{"compound": "amorphous AsSbSe (atomic ratio As:Sb:Se = 20:16:64)", "method": "an ML model of a learned potential", "ρ [g/cm3]": 4.7}
{"compound": "NbAs(001)/Sc5Ge3(10-10) stack, coincidence cell 3", "method": "ML-r2SCAN+rVV10", "remark": "this method failed a lab check", "work per unit area to separate the interface into two free surfaces [J/m²]": 3.6}
{"compound": "KBr(100) with a MoP2(111) overlayer", "method": "ML-r2SCAN+rVV10 with HSE06 band edges", "remark": "this method failed a lab check", "electron barrier height [eV]": 2.9}
{"compound": "Al2B28Sr", "space_group": "P1, No. 1", "method": "ML-r²SCAN", "remark": "without LO-TO splitting", "ω_max(Γ) [cm-1]": 1081}
{"compound": "In2Mo3O15P2", "space_group": "I-43d, No. 220", "method": "ML-r²SCAN", "bulk modulus [GPa]": 47}
{"compound": "Ag2F8Sn", "space_group": "C2/m, No. 12", "method": "ML-HSE06", "high-frequency dielectric constant ε_∞": 2.8}
{"compound": "amorphous In73Hf16Si11 oxide", "method": "ML-r2SCAN+rVV10", "remark": "a learned potential made the glass", "Young's modulus [GPa]": 108}
{"compound": "Co3Cd on amorphous SiO2", "method": "ML-r²SCAN", "remark": "a learned potential made the glass; this method failed a lab check", "effective gate work function φ_m,eff [eV]": 3.8}
{"compound": "amorphous Hf–Zr–Al–O–N (26.8 at.% Hf, 5.8 at.% Zr, 1.7 at.% Al, 61 at.% O and 4.6 at.% N)", "method": "ML-r²SCAN", "remark": "a learned potential made the glass", "ε(0)": 20}
{"compound": "SiC2N4(100) deposited on AlInP2(100) [zincblende (110)], coincidence cell 2", "method": "ML-r2SCAN+rVV10 with HSE06 band edges", "E_v(SiC2N4) - E_v(AlInP2) [eV]": -1.5}
{"compound": "HfInPt15Rh2V3", "space_group": "Cmcm, No. 63", "system": "(100) surface", "method": "ML-r²SCAN", "H adsorption energy (r2SCAN) [eV]": -0.6}
{"compound": "Fm-3m KCl(100) on Fm-3m GdSb(100)", "method": "ML-r2SCAN+rVV10", "remark": "this method failed a lab check", "work per unit area to separate the interface into two free surfaces [J/m²]": 0.4}
{"compound": "O3SbSm3", "space_group": "C2/m, No. 12", "system": "temperature: 300", "method": "ML-r²SCAN", "Tr(κ_L)/3 of the isotopically pure material at 300 K (BTE, r2SCAN functional) [W/(m K)]": 2.6}
{"compound": "Rh5Ir6Zn", "space_group": "P3m1", "method": "ML-r²SCAN", "plasma energy [eV]": 5.9}
{"compound": "Cl2CuHgScTe", "space_group": "Cmcm, No. 63", "method": "ML-r2SCAN+rVV10", "effective mass of holes [m_0]": 0.5}
{"compound": "PdTiZr2", "space_group": "P4mm, No. 99", "method": "ML-r²SCAN", "bulk modulus [GPa]": 117}